Output of a DFT surrogate (not calculations):

| formula | space group | method | cohesive energy [eV/atom] |
|---|---|---|---|
| cesium cyanate | Pnma | ML-r²SCAN+rVV10 | 5.17 |
| Nb$_3$CrS$_6$ | P6$_3$22 | ML-r2SCAN meta-GGA | 5.33 |
| orthorhombic dicalcium germanide | - | ML-r2SCAN meta-GGA | 3.40 |
| Er2Ir2In | Immm | ML-r2SCAN meta-GGA | 5.91 |